Surrogate-model predictions

monoclinic HfO2 in P21/c, B_Hf-Sc_Hf complex by ML-HSE06 (remark: shallow levels aren't counted) -> thermodynamic charge transition level (0/-2) from the valence band 1.33 eV
α-Al2O3, nearest-neighbor pair of interstitial manganese and tin at an aluminum site by estimated HSE06 (remark: shallow levels aren't counted) -> transition level above valence band (0/-1) 6.18 eV
4H-SiC, nearest-neighbor pair of substitutional magnesium on the silicon sublattice and arsenic on the carbon site by surrogate HSE06 (remark: shallow levels aren't counted) -> position of the +2/+1 level above the VBM 0.02 eV